Estimated by a model fitted to DFT

compound & method & remark & result \\
\hline
SmRh(110) deposited on NbSb$_{2}$(001) & ML-predicted r²SCAN+rVV10 & - & work of separation (WoS) 2.8 J/m^2 \\
Ir(100) deposited on tetragonal HfO$_{2}$(001) & ML-predicted r²SCAN+rVV10 & this method failed a lab check: work of separation & work of separation (WoS) 1.7 J/m^2 \\
SiO$_{2}$(110) [I$\bar{4}$2d] deposited on TeO$_{2}$(110) & ML-predicted r²SCAN+rVV10 & - & work of separation (WoS) 1.4 J/m^2 \\
P6/mmm HfB2(0001) on I4/mcm Cr5B3(101) & ML-predicted r²SCAN+rVV10 & - & work of separation (WoS) 5.8 J/m^2 \\
Pm-3m TbMg(111) on Pm-3m NbIr3(111) & ML-predicted r²SCAN+rVV10 & - & work of separation (WoS) 3.7 J/m^2 \\
KMgF$_{3}$(100) deposited on La$_{2}$O$_{2}$Te(102) & ML-predicted r²SCAN+rVV10 & - & work of separation (WoS) 1 J/m^2 \\
anti-CdI2-structured Ta$_{2}$C(0001)/Ce(111) interface & ML-predicted r²SCAN+rVV10 & this method has passed no lab check, and failed one on pairs that react & interfacial cleavage energy 3.6 J/m^2 \\
Ni$_{3}$B(010) deposited on TaNi$_{2}$(001) & ML-predicted r²SCAN+rVV10 & - & work of separation (WoS) 4.8 J/m^2 \\